Surrogate-model predictions

formula	system	functional	fixed-charge binding energy (q = +1) [eV]
zinc-blende GaAs	nearest-neighbour configuration of a single C interstitial and one Cd atom in place of a host Ga atom	ML-HSE06	0.99